Crystal & Functional & Remark & Dens. [g/cm3] \\
\hline
a-S21Ge16Se63 & ML-r2SCAN+rVV10 & a learned potential made the glass & 3.73 \\
a-Hf0.59Sc0.41O1.305N0.326 & ML-r2SCAN+rVV10 & a learned potential made the glass & 7.58 \\
amorphous 70.1SnO2-19.6ZnO-7.2GeO2-3.1In2O3 (mol%) & ML-r2SCAN+rVV10 & a learned potential made the glass & 6.35 \\
Fe79Si10B11 metallic glass & ML-r2SCAN & a learned potential made the glass & 7.15 \\
amorphous Hf36Bi34Ta30 oxide & ML-r2SCAN+rVV10 & a learned potential made the glass & 8.72 \\
amorphous Nb58Zr25Si12Bi5 oxide & ML-r2SCAN+rVV10 & a learned potential made the glass & 4.58 \\
amorphous 37In2O3-45.2SnO2-17.8SiO2 (mol%) & ML-r2SCAN+rVV10 & a learned potential made the glass & 6.23 \\
amorphous 64.5SnO2-29In2O3-6.5WO3 (mol%) & ML-r2SCAN+rVV10 & a learned potential made the glass & 6.76 \\
a-Sb20In11Te69 & ML-r2SCAN+rVV10 & a learned potential made the glass & 5.84 \\
amorphous 61ZnO-28SiO2-11HfO2 (mol%) & ML-r2SCAN+rVV10 & a learned potential made the glass & 5.09 \\
amorphous Sr66Mn34 oxynitride with 28% N & ML-r2SCAN+rVV10 & a learned potential made the glass & 4.53 \\
amorphous Ge37Ti45As18 & ML-r2SCAN+rVV10 & a learned potential made the glass & 5.56 \\
amorphous Co86Zn14 & ML-r2SCAN & a learned potential made the glass & 8.74 \\
a-S29Si18Ge11Te42 & ML-r2SCAN+rVV10 & a learned potential made the glass & 3.87 \\
amorphous Si14As38Ag8Se40 & ML-r2SCAN+rVV10 & a learned potential made the glass & 4.55 \\
Co67Ta15B18 metallic glass & ML-r2SCAN & a learned potential made the glass & 10.56 \\
amorphous 53La2O3-47Ta2O5 (mol%) & ML-r2SCAN+rVV10 & a learned potential made the glass & 7.19 \\
a-Ge15S59Te21Se5 & ML-r2SCAN+rVV10 & a learned potential made the glass & 3.42 \\
Fe56Co21P20Ta3 metallic glass & ML-r2SCAN & a learned potential made the glass & 7.82 \\
amorphous La44Mg31Hf13Al12 oxide & ML-r2SCAN+rVV10 & a learned potential made the glass & 5.73 \\
a-Zr0.51La0.44Al0.05O0.702N0.702 & ML-r2SCAN+rVV10 & a learned potential made the glass & 5.74 \\
amorphous 62.3SnO2-29.9In2O3-7.8SiO2 (mol%) & ML-r2SCAN+rVV10 & a learned potential made the glass & 6.49 \\
amorphous 74.2HfO2-14.5B2O3-11.3Ta2O5 (mol%) & ML-r2SCAN+rVV10 & a learned potential made the glass & 7.77 \\
amorphous 93Y2O3-7Nb2O5 (mol%) & ML-r2SCAN+rVV10 & a learned potential made the glass & 5.13 \\
amorphous 36Y2O3-27Al2O3-24La2O3-13Nb2O5 (mol%) & ML-r2SCAN+rVV10 & a learned potential made the glass & 5.05 \\
amorphous 37.9Al2O3-40HfO2-22.1SiO2 (mol%) & ML-r2SCAN+rVV10 & a learned potential made the glass & 5.17 \\
a-Ge32Si13C40Hf15 & ML-r2SCAN+rVV10 & a learned potential made the glass & 7.07 \\
a-Sb48Te43Ge9 & ML-r2SCAN+rVV10 & a learned potential made the glass & 5.90 \\
amorphous 39HfO2-33SiO2-28ZrO2 (mol%) & ML-r2SCAN+rVV10 & a learned potential made the glass & 5.88 \\
Co73Zr14B13 metallic glass & ML-r2SCAN & a learned potential made the glass & 8.13 \\
a-Lu24Sb13S56Se7 & ML-r2SCAN+rVV10 & a learned potential made the glass & 5.75 \\
amorphous 59SiO2-31.7TiO2-9.3P2O5 (mol%) & ML-r2SCAN+rVV10 & a learned potential made the glass & 2.57 \\